| Formula | Space group | Method | Elastic constant (C11) [GPa] |
|---|---|---|---|
| Ag₉Au₃Co₄Pd₁₂Sb₄ | #65 | ML-r2SCAN meta-GGA | 188 |
| CoCuNbSc₂ | #119 | ML-r2SCAN meta-GGA | 169 |
| ordered ZrTe₀.₅S₀.₅ | #160 | ML-r2SCAN meta-GGA | 182 |
| AsHSe₂Y₄ | #10 | ML-r2SCAN meta-GGA | 141 |
| Sc4CoNi | I422 | ML-r2SCAN meta-GGA | 104 |
| Ga₃HfZr₅ | #64 | ML-r2SCAN meta-GGA | 186 |
| MgMn₃N₂ | #123 | ML-r2SCAN meta-GGA | 243 |
| ordered Zr₂.₅Ti₀.₅Ga₂ | #123 | ML-r2SCAN meta-GGA | 139 |
| LaCr(GaO3)2 | R-3 | ML-r2SCAN+U | 312 |
| AsC₂Co₂InLi₂Ti₂ | #123 | ML-r2SCAN meta-GGA | 297 |
| Al₄Pt₆Zr | #187 | ML-r2SCAN meta-GGA | 280 |
| CdCoF₄ | #216 | ML-r2SCAN meta-GGA | 146 |
| Al₅Pd₃Y₃Yb₅ | #160 | ML-r2SCAN meta-GGA | 105 |
| Sr₄YZn₅ | #123 | ML-r2SCAN meta-GGA | 56 |
| CaRu₂V | #123 | ML-r2SCAN meta-GGA | 270 |
| ordered K₂AgAs₀.₄P₀.₆ | #2 | ML-r2SCAN+rVV10 | 43 |
| Ag₈Ba₃CsCu₁₆Mg₄ | #2 | ML-r2SCAN meta-GGA | 86 |
| AgAs₂Cu₂S₄ | #164 | ML-r2SCAN meta-GGA | 90 |
| CsF₄Mn | #65 | ML-r2SCAN+U | 79 |
| Hf₃YZn₄ | #187 | ML-r2SCAN meta-GGA | 159 |
| AsBi₃Co₅Hf₃Ta₃ | #25 | ML-r2SCAN+rVV10 | 290 |
| TbO4P12 | Im-3 | ML-r2SCAN meta-GGA | 104 |
| As₈CrMg₂Pd₃ | #166 | ML-r2SCAN meta-GGA | 136 |
| Al₄Ge₂In₃Li₃Te₈ | #146 | ML-r2SCAN+rVV10 | 65 |
| In₄LaO₁₂Y₁₂Zn₃ | #82 | ML-r2SCAN meta-GGA | 165 |
| Al₄Rh₆VZn₃ | #20 | ML-r2SCAN meta-GGA | 308 |
| Nb2Pt3S8 | Pbam | ML-r2SCAN meta-GGA | 34 |
| BaF₆H₂Ra₃ | #63 | ML-r2SCAN meta-GGA | 80 |
| HfPd₃ | #194 | ML-r2SCAN meta-GGA | 328 |
| CuGa₂Zn₂ | #139 | ML-r2SCAN meta-GGA | 116 |
| GaLa₂Mg₂ | #107 | ML-r2SCAN meta-GGA | 69 |
| CrNiS₄ | #12 | ML-r2SCAN+rVV10 | 47 |